# A fitted model's guesses for real and hypothetical materials (not calculations)

## Be5P2Se2 (P-4m2), neutral vacancy on the Be sublattice, Be-rich chemical potentials
ML-r²SCAN+rVV10 results
formation energy: 1.14 eV